According to ML-r2SCAN+rVV10, non-crystalline Y0.81Pb0.19O1.41 (remark: a learned potential made the glass) has a Young's modulus of 86 GPa.
At the ML-r2SCAN+rVV10 level, ML α-In2Se3 (octahedral In down)/NbSe2 shows an unrelaxed work of adhesion of 0.2 J/m².
According to ML-rev-vdW-DF2, Sn8Sr7S23 (P4322) has an E_form of -1.1 eV per atom.
At the ML-HSE06 level, Bi5Y3O8I4Br4 (Cmm2) shows an estimated bandgap of 2.9 eV.
According to ML-HSE06, Ga2AuCrSe4 (P-6m2) has an optical dielectric constant of 8.
At the ML-r2SCAN level, Sr3Zn2P3Ir2 (I4mm) shows an estimated bandgap of 0.0 eV.
At the ML-r2SCAN level, Y6Ca2SrF24 (P2/m) (300 K) shows an isotopically pure lattice thermal conductivity of 2.0 W/m·K.
According to ML-r2SCAN, Ca4SiSn2O10 (P21/c) has an electronic part of the relative permittivity at the r²SCAN level of 3.5.
According to ML-r2SCAN, Sn3Pd (Cmcm) has an average linear thermal expansivity at T = 300 K of 16 ×10⁻⁶ K⁻¹.
At the ML-r2SCAN level, LaWSbO6 (R3) shows an optical dielectric constant of 4.4.
According to ML-r2SCAN+rVV10 with HSE06 band edges, P-3m1 La2O2Se(0001) on F-43m ZnS(110) has a VBM of La2O2Se relative to ZnS of 0.4 eV.
At the ML-r2SCAN level, La16Si3Sb3P9Pd (I-4m2) shows a K0 of 69 GPa.